These calculated values have been blurred a little, so none is exact

4H-SiC in P63mc, vanadium (V, which isn't a vacancy) on Si's site next to a vacancy of C | approximate hybrid DFT (HSE06) | complex binding energy (vanadium(Si)[0] + Va(C)[2+] ⇌ (vanadium(Si)–Va(C))[2+], positive means attraction) 0.82 eV